Surrogate-model predictions

Task: estimate the estimated HSE06 result for the Lu_Zn-H_i complex in zinc-blende ZnS.
Answer: complex binding energy with E_F at the conduction band's bottom 0.88 eV

Task: estimate the surrogate HSE06 result for a nearest-neighbor pair of Y on the B site and an Al atom occupying a B site in bulk hexagonal BN.
Answer: binding energy (Fermi level at the valence band's top) 0.66 eV

Task: estimate the ML-HSE06 result for the Mg_Zn-Sb_Zn complex in wurtzite ZnO [P63mc].
Answer: binding energy of the +1 complex 0.05 eV

Task: estimate the ML-predicted HSE06 result for the As_O-V_O pair in alpha-quartz SiO2.
Answer: reaction energy gain for As_O(-1) + v_O(0) → As_O–v_O(-1) 1.08 eV